These calculated values have been blurred a little, so none is exact

- silicon, complex of selenium on the silicon site and an extra, interstitial hydrogen atom: approximate HSE06 binding energy (positive if they attract) (Se_Si(+1) + H_i(-1) → Se_Si–H_i(0)) 1.53 eV
- HfZrO4 (Pc), Si_Hf substitution paired with an extra, interstitial O atom, an ordered alloy: approximate HSE06 binding energy (positive if they attract) (Si_Hf(0) + O_i(0) → Si_Hf–O_i(0)) 1.12 eV
- SiC (P63mc), vanadium migration by the interstitial mechanism, 4H, charge +2, unpaired electrons: 3: approximate r²SCAN migration barrier (within the (0 0 1) plane) 3.28 eV
- BeO, interstitial Pt atom with charge +2, wurtzite: approximate r2SCAN activation energy for migration (in all three dimensions) 1.31 eV
- monoclinic HfO2, Ca_Hf-F_O pair: approximate HSE06 (remark: at or just beyond a band edge in HSE06) thermodynamic -1/-2 level above the valence band 5.92 eV
- tetragonal SrTiO3 (I4/mcm), single H interstitial as a nearest neighbour of the Ti monovacancy: approximate HSE06 (remark: sensitive to the host's soft mode; the perfect host can distort, which the reference lacks; the host may rearrange around v_Ti–H_i(0); the host may rearrange around v_Ti(0); v_Ti can rearrange into a lower defect) binding energy for all-neutral constituents 3.29 eV
- baddeleyite (ZrO2), C on O's site next to Nb on Zr's site: approximate HSE06 binding energy (attraction positive) for C_O(-2) + Nb_Zr(+1) → C_O–Nb_Zr(-1) 1.51 eV
- CaF2 (Fm-3m), interstitial beryllium diffusion, fluorite-type, charge +2: approximate r2SCAN long-range migration barrier (in all three dimensions) 0.9 eV
- wurtzite GaN, Mg-on-Ga substitution paired with substitutional C on the N site at nearest-neighbour distance: approximate HSE06 thermodynamic charge transition level (+2/-1) from the valence band 1.2 eV
- theta-Al2O3, F in place of one O atom next to a vacancy on the O site: approximate HSE06 distance of the +3/+1 level below the conduction band 3.26 eV
- bulk 2H-MoS2, nearest-neighbor pair of a Cl atom occupying a S site and a C_S substitution: approximate HSE06 binding energy evaluated at mid-gap 0.83 eV
- 2H-WS2 (P63/mmc), C on the S site next to Mo replacing a W atom: approximate HSE06 binding energy evaluated at the valence band's top 0.02 eV
- wurtzite AlN, B on Al's site next to Zr on Al's site: approximate HSE06 association energy for B_Al(0) + Zr_Al(0) → B_Al–Zr_Al(0) 0.4 eV
- hafnon (HfSiO4), one H atom in an interstitial position directly beside La on the Hf sublattice: approximate HSE06 binding energy (Fermi level at the valence band's top) 0.23 eV
- SnO2, substitutional Mg on the Sn sublattice diffusing with a Sn vacancy in the -6 charge state, rutile: approximate r2SCAN (remark: r2SCAN's barrier changed by -0.51 eV from the smaller supercell to the larger, so it may not be converged in the cell's size; The guest and the vacancy have formal charges of one sign, so they may repel, and be kept together only by the definition; In r2SCAN a form with the empty site further from the guest, or the host further rearranged, lies up to 1.0 eV below the lowest compact form; In r2SCAN, at the lowest form, a mostly filled level lies 0.35 eV above the host's conduction edge, so with that method's gap the defect may not hold this charge there) long-range migration barrier (in all three dimensions) 2.11 eV
- cubic diamond (C), beryllium atom occupying a carbon site next to oxygen replacing a carbon atom: approximate HSE06 complex binding energy, Be_C(-2) + O_C(0) → Be_C–O_C(-2) 2.55 eV
- zircon, ZrSiO4, interstitial Ga atom in charge state +1: approximate r2SCAN hopping barrier for long-range diffusion (along [0 0 1]) 0.14 eV
- bixbyite Y2O3, Ge_Y-Ge_Y pair: approximate HSE06 (remark: some electrons of Ge_Y–Ge_Y(-4) may be the host's own; the host may rearrange around Ge_Y–Ge_Y(-4); some electrons of Ge_Y(-2) may be the host's own) reaction energy gain for Ge_Y(-2) + Ge_Y(-2) → Ge_Y–Ge_Y(-4) 0.11 eV
- rock-salt MgO, N_O substitutional defect in the first coordination shell of a vacant O site: approximate HSE06 fixed-charge binding energy (q = -1) 0 eV
- zinc-blende GaAs, Zn in place of one Ga atom beside Cu on the Ga site: approximate HSE06 energy released by the reaction Cu_Ga(0) + Zn_Ga(-1) → Cu_Ga–Zn_Ga(-1) -0.13 eV
- ZnSe (F-43m), interstitial silver diffusion, zinc-blende, charge +1: approximate r2SCAN energy barrier for diffusion (excluding formation) (in all three dimensions) 0.09 eV
- low quartz (SiO2), nearest-neighbor pair of an extra, interstitial H atom and a F_i interstitial: approximate HSE06 (remark: F_i can rearrange into a lower defect) fixed-charge binding energy (q = +1) 0.38 eV
- rhombohedral LaAlO3, Ca on La's site next to Mg on Al's site: approximate HSE06 (remark: the host may rearrange around Ca_La–Mg_Al(+1)) location of ε(+1/0) above the valence band edge 0.13 eV
- BN (P63/mmc), interstitial Pt diffusion, hexagonal, charge 0: approximate r2SCAN migration enthalpy (within the (0 0 1) plane) 0.6 eV
- cubic BAs (F-43m), arsenic replacing a boron atom beside arsenic in place of one boron atom: approximate HSE06 transition level above valence band (+3/+2) 0.37 eV
- diamond-cubic Ge (Fd-3m), S_Ge-Sb_Ge pair: approximate HSE06 binding energy with pair and constituents neutral 0.44 eV
- GeO2 (P3121), B in interstitial configuration in the +1 charge state, α-quartz: approximate r2SCAN rate-limiting migration barrier (in all three dimensions) 2.7 eV